Estimates from a network trained on simulations for materials that may not exist (not calculations)

[ML-r2SCAN+rVV10] Tl₃H₇I₂PO₂Pb (space group P2₁/c): formation energy = -0.64 eV per atom
[ML-r2SCAN with HSE06 band edges] GeS2 (space group I-42d), O on S's site (remark: further charges may be stable): donor level (+/0) above E_v = 0.18 eV
[ML-r2SCAN+U] SrCo2F6 (space group P-31m): electron effective mass m* = 24.7 m_e
[ML-r2SCAN+rVV10] Sr4Bi2Se (space group Pbam): shear modulus of elasticity = 16.7 GPa
[ML-HSE06] K₂Na₃SiP₃ (100) (space group Pnma), from the bulk band edges: ionization energy = 2.64 eV
[ML-r2SCAN+rVV10] amorphous As7S54Al32Se7 (remark: a learned potential made the glass): formation energy = -0.90 eV per atom
[ML-r2SCAN] Sc₄SiAg₃ (space group P4/nmm): shear modulus of elasticity = 37.2 GPa
[ML-RPBE] Sc₃Mg₃PdPt₂ (10-10) (space group P-62m): ΔE_ads(CH₃) at the RPBE level = 0.26 eV
[ML-r2SCAN] Zr2Rh on SiGe(001): γ_int = -0.51 J/m2
[ML-r2SCAN+rVV10] amorphous N oxynitride with 46% N (remark: a learned potential made the glass): formation energy = -0.72 eV per atom
[ML-r2SCAN+rVV10] KNa₂Tl₆Br₉ (space group P-1): hole effective mass m_h* = 1.08 m_e
[ML-r2SCAN+rVV10] non-crystalline Zr₀.₄Ta₀.₃₂Ti₀.₂₈Ox (remark: a learned potential made the glass): Young's modulus of elasticity = 116 GPa
[ML-r2SCAN] Ni₅Au₄Ga₆ (space group I4/mmm): Drude plasma energy ħΩ_p = 5.51 eV
[ML-HSE06 with spin–orbit coupling] InP₀.₅As₀.₅/In₀.₅Ga₀.₅As₀.₄₃₇₅Sb₀.₅₆₂₅ interface, coherently strained to (001)-oriented InAs (remark: this method failed a lab check): conduction band offset ΔE_c (positive if lower in InAs₀.₅P₀.₅) = 0.18 eV
[ML-r2SCAN] crystalline Ta3HfN4 on amorphous Al2O3 (remark: a learned potential made the glass; this method failed a lab check): effective workfunction Φ_eff = 4.72 eV
[ML-r2SCAN+rVV10] cubic Ir(111) on top of zinc-blende ZnTe(111)B, lattice match 2 (remark: this method failed a lab check): W_sep = 1.99 J/m2
[ML-r2SCAN, quasi-harmonic to first order] Ta₂Co₁₃Ni₈B₆ (space group Fm-3m): mean linear thermal expansion coefficient at room temperature from r2SCAN = 9.6 ×10⁻⁶ K⁻¹
[ML-r2SCAN] Ti₄V₂Al₃C₃ (space group C2/c): Drude plasma energy ħΩ_p = 2.67 eV
[ML-r2SCAN+rVV10] (C3Ga6O)(Br2) (space group C2/c): hole effective mass m_h* = 0.96 m_e
[ML-r2SCAN] Ca₂Zn₄AlSi₃ (space group P-4m2): bulk elastic modulus = 75 GPa
[ML-r2SCAN] LuCuHfS₄ (211) (space group P4₁22): ionization energy = 5.20 eV
[an ML model of the study of adsorption in HSE06 (starting from r2SCAN's structures)] Ag₂MgSiS₄ (010) (space group Pc): O adsorption energy (HSE06) = 1.53 eV
[ML-r2SCAN] Ce₂MnSe₄ (space group P2₁), temperature: 300: mean κ_lat at room temperature with no phonon–isotope scattering (r2SCAN phonon BTE) = 0.95 W/m-K
[ML-HSE06 with spin–orbit coupling] In0.3125Ga0.6875P/AlAs0.25P0.75 on GaAs(001) (remark: this method failed a lab check): conduction band offset ΔE_c (positive if lower in In₀.₃₁₂₅Ga₀.₆₈₇₅P) = -0.47 eV